Surrogate-model predictions

ferroelectric orthorhombic HfO2, Li_Hf-Ta_Hf complex by ML-estimated HSE06 (remark: shallow levels aren't counted) -> ε(-7/-8) referenced to the valence band edge 5.91 eV
wurtzite GaN, As on the N site paired with a La_Ga substitution by estimated HSE06 (remark: shallow levels aren't counted) -> position of the +2/+1 level above the VBM 0.47 eV
h-BN in P63/mmc, Ga atom occupying a N site next to In substituting for B by estimated HSE06 (remark: shallow levels aren't counted) -> thermodynamic charge transition level (-1/-2) from the valence band 4.61 eV
hexagonal La2O3 in P-3m1, Fe interstitial directly beside the Be interstitial by ML-predicted HSE06 (remark: shallow levels aren't counted) -> +5/+4 ionization level above the VBM 1.27 eV
α-SnO, 1NN complex of one Ti atom in place of a host Sn atom with Mo substituting for Sn by estimated HSE06 (remark: shallow levels aren't counted) -> thermodynamic +2/+1 level above the valence band 0.35 eV
C in Fd-3m, Al on C's site next to vanadium (V, which isn't a vacancy) on C's site by ML-HSE06 hybrid DFT (remark: shallow levels aren't counted) -> (0/+1) donor level above the valence band 1.21 eV
zinc-blende GaAs, C_As-F_i pair by ML-HSE06 (remark: shallow levels aren't counted) -> transition level above valence band (0/-2) 0.76 eV
bixbyite In2O3, substitutional Sc on the In sublattice beside an Al atom occupying an In site by estimated HSE06 (remark: shallow levels aren't counted) -> E(+1/0) − E_VBM 0.58 eV
CuAu-I ordered InGaAs2 in P-4m2, Sr_Ga-V_In pair, an ordered alloy by ML-HSE06 (remark: shallow levels aren't counted) -> transition level above valence band (0/-1) 0.37 eV
sinoite (Si2N2O), missing O atom beside As at a Si site by ML-estimated HSE06 (remark: shallow levels aren't counted) -> position of the 0/-1 level above the VBM 3.78 eV
alpha-quartz SiO2, substitutional Ga on the Si site next to Li at a site normally held by Si by estimated HSE06 (remark: shallow levels aren't counted) -> ε(-1/-2) − E_V 3.36 eV
cubic Sc2O3, I on O's site next to Na on Sc's site by ML-predicted HSE06 (remark: shallow levels aren't counted) -> energy of the +3/+1 transition above the valence band top 0.67 eV
wurtzite AlN, substitutional In on the Al site paired with Mg occupying one Al site at nearest-neighbour distance by ML-HSE06 (remark: shallow levels aren't counted) -> (0/-1) level measured from the valence band maximum 0.73 eV
4H-SiC, complex of substitutional As on the Si sublattice and interstitial Si by ML-estimated HSE06 (remark: shallow levels aren't counted) -> transition level for +1/0 relative to the VBM 2.22 eV
α-Al2O3, Li_Al-S_O pair by ML-HSE06 (remark: shallow levels aren't counted) -> thermodynamic +4/+3 level above the valence band 1.18 eV
cubic Y2O3 in Ia-3, complex of sodium substituting for yttrium and a nitrogen interstitial by ML-predicted HSE06 (remark: shallow levels aren't counted) -> -3/-4 charge-state transition energy above the VBM 4.78 eV
rutile GeO2, N occupying one O site with the Be_Ge substitutional defect as its nearest neighbour by ML-predicted HSE06 (remark: shallow levels aren't counted) -> +3/+2 thermodynamic level (from VBM) 0.98 eV
SiGe, ordered as zinc blende (the real alloy is random), O atom occupying a Ge site next to a F atom at an interstitial site by ML-predicted HSE06 (remark: shallow levels aren't counted) -> ε(0/-1) above the valence band maximum 0.89 eV
germanium, complex of an As atom occupying a Ge site and Pt substituting for Ge by ML-HSE06 (remark: shallow levels aren't counted) -> position of the +1/0 level above the VBM 0.24 eV
HfZrO4 in Pc, Cd_Hf-P_Zr complex, an ordered alloy by estimated HSE06 (remark: shallow levels aren't counted) -> E(-3/-5) − E_VBM 5.23 eV
rhombohedral perovskite LaAlO3, first-neighbour pair formed by W substituting for La and one Se atom in place of a host O atom by ML-HSE06 (remark: shallow levels aren't counted) -> transition level above valence band (+7/+5) 0.22 eV
ceria (CeO2) in Fm-3m, first-neighbour pair formed by Ge at a site normally held by Ce and Ag occupying one Ce site by ML-predicted HSE06 (remark: shallow levels aren't counted) -> ε(+1/0) above the valence band maximum 0.63 eV
β-Si3N4, nearest-neighbor pair of a Fe interstitial and a P atom occupying a N site by ML-HSE06 (remark: shallow levels aren't counted) -> (-1/-2) level measured from the valence band maximum 5.12 eV
CaF2 in Fm-3m, O on F's site next to interstitial Co by ML-estimated HSE06 (remark: shallow levels aren't counted) -> ε(+3/+2) above the valence band maximum 1.18 eV
2H-WSe2, W vacancy beside Hf in place of one W atom by ML-predicted HSE06 (remark: shallow levels aren't counted) -> (-1/-2) level measured from the valence band maximum 0.72 eV
β-Ga2O3, aluminum on the gallium site next to an As_O substitution by surrogate HSE06 (remark: shallow levels aren't counted) -> transition level above valence band (0/-1) 2.67 eV
zinc-blende CdTe, complex of Ba substituting for Cd and a Si_Cd substitution by ML-estimated HSE06 (remark: shallow levels aren't counted) -> position of the +2/0 level above the VBM 1.3 eV
InGaZnO4 in P2/m, one Y atom in place of a host In atom as a nearest neighbour of substitutional Nb on the Zn site, an ordered alloy by ML-HSE06 (remark: shallow levels aren't counted) -> energy of the +3/+2 transition above the valence band top 2.15 eV
Si-I, Sb_Si-Mn_i complex by ML-predicted HSE06 (remark: shallow levels aren't counted) -> energy of the +1/0 transition above the valence band top 1.01 eV
B4 ZnO, Y in place of one Zn atom beside Ag substituting for Zn by ML-HSE06 (remark: shallow levels aren't counted) -> ε(+1/0) referenced to the valence band edge 0.73 eV
zinc-blende InP in F-43m, Ca_In-Na_In pair by ML-HSE06 (remark: shallow levels aren't counted) -> -1/-2 level, VBM-referenced 0.52 eV
anatase TiO2, Cu on the Ti sublattice as a nearest neighbour of one Y atom in place of a host Ti atom by ML-predicted HSE06 (remark: shallow levels aren't counted) -> position of the +1/0 level above the VBM 0.8 eV